{"compound": "junction between In₀.₄₃₇₅Ga₀.₅₆₂₅As₀.₃₇₅Sb₀.₆₂₅ and InAs₁₋ₓSbₓ (x = 0.1875), coherently strained to (110)-oriented GaSb", "method": "ML-HSE06 + SOC", "remark": "this method failed a lab check", "electron barrier from In₀.₄₃₇₅Ga₀.₅₆₂₅As₀.₃₇₅Sb₀.₆₂₅ into InAs₀.₈₁₂₅Sb₀.₁₈₇₅ [eV]": -0.39}
{"compound": "MgRh₆B₄ (101̄0) surface", "space_group": "No. 191", "method": "an ML model of the study of adsorption in HSE06 (starting from r2SCAN+rVV10's structures)", "HSE06 adsorption energy of O [eV]": -0.51}
{"compound": "ScBi₇B₃C₃", "space_group": "No. 36", "method": "ML-r2SCAN+rVV10", "estimated bandgap energy [eV]": 0.00}
{"compound": "thallium indium sulfide", "space_group": "No. 108", "method": "ML-r²SCAN", "mean κ_lat at room temperature with no phonon–isotope scattering (r2SCAN phonon BTE) [W m⁻¹ K⁻¹]": 0.64}